Approximate values: calculated results with some random noise added.

When substitutional B neighboring substitutional P (B_{Si}–P_{Si}) in diamond cubic silicon (Fd-3m) is treated with approximate DFT-r2SCAN, the lowest calculated energy vs. the NN pair (charge 0, separation 4.52 Å) is -0.20 eV.
For an Al-on-Ge substitution neighboring a F-on-O substitution (Al_{Ge}–F_{O}) in quartz-type germania, the approximate DFT-r2SCAN lowest calculated energy vs. the NN pair (charge 0, separation 3.63 Å) is 0.82 eV.
Entry for Ga on Al's site next to a vacancy of O in alpha-Al2O3 (R-3c): approximate DFT-r2SCAN lowest calculated energy vs. the NN pair (charge +2, separation 3.22 Å) = about 0.38 eV.
The lowest calculated energy vs. the NN pair (charge +3, separation 3.86 Å) that approximate DFT-r2SCAN assigns to a Hf-on-Al substitution neighboring an O vacancy (Hf_{Al}–V_{O}) in alpha-aluminum oxide is -0.29 eV.
For reference, the approximate DFT-r2SCAN lowest calculated energy vs. the NN pair (charge -2, separation 4.02 Å) for a C-on-O substitution neighboring a Zr-on-Hf substitution (C_{O}–Zr_{Hf}) in monoclinic hafnia (P2_1/c) is about 0.00 eV.
The approximate DFT-r2SCAN result for the lowest calculated energy vs. the NN pair (charge -2, separation 4.22 Å) of an Al-on-Hf substitution neighboring a N-on-O substitution (Al_{Hf}–N_{O}) in HfO2 (hafnia) (Pca2_1) is -0.13 eV.
For a C-on-S substitution neighboring a Mo-on-W substitution (C_{S}–Mo_{W}) in 2H-tungsten disulfide, the lowest calculated energy vs. the NN pair (charge -2, separation 4.6 Å) at the approximate DFT-r2SCAN level of theory is -0.17 eV.
In this work, the lowest calculated energy vs. the NN pair (charge 0, separation 4.49 Å) for a Ge-on-Y substitution neighboring a N-on-O substitution (Ge_{Y}–N_{O}) in C-type yttria at the approximate DFT-r2SCAN level is about 1.14 eV.
If you need the lowest calculated energy vs. the NN pair (charge 0, separation 3.64 Å) for a C-on-N substitution neighboring a Si-on-Al substitution (C_{N}–Si_{Al}) in w-aluminum nitride, approximate DFT-r2SCAN gives about 0.77 eV.
With approximate DFT-r2SCAN, the lowest calculated energy vs. the NN pair (charge +2, separation 3.74 Å) for a F-on-N substitution neighboring a Sc-on-Ga substitution (F_{N}–Sc_{Ga}) in wurtzite gallium nitride (P6_3mc) is about 0.3 eV.
Our approximate DFT-r2SCAN estimate of the lowest calculated energy vs. the NN pair (charge -1, separation 4.77 Å) for a P-on-S substitution neighboring a S vacancy (P_{S}–V_{S}) in 2H-molybdenum disulphide (P6_3/mmc) is -0.15 eV.
The approximate DFT-r2SCAN functional places the lowest calculated energy vs. the NN pair (charge 0, separation 4.06 Å) for a F-on-O substitution neighboring a La-on-Zr substitution (F_{O}–La_{Zr}) in zircon-type ZrSiO4 at 0.29 eV.
In approximate DFT-r2SCAN, the lowest calculated energy vs. the NN pair (charge +3, separation 4.34 Å) associated with Ti on In's site next to a vacancy of O in bixbyite In2O3 (Ia-3) is 0.4 eV.
The approximate DFT-r2SCAN prediction for the lowest calculated energy vs. the NN pair (charge +2, separation 4.57 Å) of a F-on-O substitution neighboring a F-on-O substitution (F_{O}–F_{O}) in cubic yttria is about 0.0 eV.
